ML estimates for real and hypothetical materials (not first-principles results)

Task: estimate the ML-r2SCAN+rVV10 result for Zn₂(O₂)F₄ [Cm, no. 8].
Answer: estimated band gap 2.45 eV

Task: estimate the ML-r²SCAN result for the (011̄2) surface plane of iron silver oxide (FeAgO₂) [R3̄m, no. 166].
Answer: E_vac − E_VBM 5.11 eV

Q: What does ML-r²SCAN give for amorphous silicon zirconium lead oxynitride (Si₀.₅₅Zr₀.₃₃Pb₀.₁₂O₀.₇₅₂N₀.₇₅₂) (remark: a learned potential made the glass)?
A: The zero-frequency dielectric constant is 15.1.

Q: What does ML-r²SCAN give for intermetallic UNiBi [Pnma, no. 62]?
A: The bulk modulus B is 85 GPa.

Task: estimate the ML-r2SCAN with hybrid band edges result for the a-Nd₀.₇In₀.₃O₁.₅/InAs insulator-semiconductor interface (remark: a learned potential made the glass; this method failed a lab check; 4f levels left out).
Answer: electron barrier from the semiconductor into the insulator 2.16 eV

Task: estimate the ML-HSE06 result for a nickel atom occupying a gallium lattice site in GaN (gallium nitride) [F4̄3m, no. 216] (remark: further charges may be stable).
Answer: E(0/-1) - E_VBM 1.68 eV

Q: What does ML-r2SCAN, quasi-harmonic to first order give for intermetallic La₈Co₂Ir [Ccce, no. 68]?
A: The α_V/3 at 300 K (r2SCAN) is 9.2 ppm/°C.

Q: What does ML-r2SCAN+rVV10 with HSE06 band edges give for monolayer MoSe2 on In(101) (remark: this method failed a lab check)?
A: The Schottky barrier height for electrons is 0.41 eV.

Q: What does ML-r2SCAN+rVV10 give for a (101̄)-oriented K₂CrP₂O₇ surface [C2/c, no. 15]?
A: The E_vac − E_VBM is 3.20 eV.

Q: What does ML-r²SCAN give for the (111) surface of LuZrRu2 [Fm-3m]?
A: The γ_surf is 2.37 J/m^2.

Task: estimate the ML-r²SCAN result for intermetallic Ni₃Rh₂Ir₂ [Immm, no. 71].
Answer: plasma frequency ω_p 5.09 eV

Q: What does ML-r2SCAN with hybrid band edges give for the a-HfZrO₄/4H-SiC insulator-semiconductor interface (remark: a learned potential made the glass; this method failed a lab check)?
A: The electron barrier from the semiconductor into the insulator is 0.56 eV.